Estimates, from a fitted model

ML-estimated formation enthalpy [eV/atom]:
SrSiF6 (strontium hexafluorosilicate) | -3.81
Li2Dy2ZnH10 | -0.46
Rb2Sm2WO7 | -2.92
La2Nb3Al3O15 | -3.30
ordered Rb1.5Na0.5MoSe4 | -0.88
Y2W2S4O21 | -2.13
Yb2CdCl2O3 | -2.85
Cd2Cu | -0.01
Ag3AsSe4 | -0.11
FeI3 | -0.30
Ag3AlN2 (Ia-3) | -0.03
GdGe2Au2 | -0.53
GaBS | -0.45
MnBeB4H16 | -0.09
Ti2V3Au (P63/mmc) | -0.20
MnNi2 | -0.13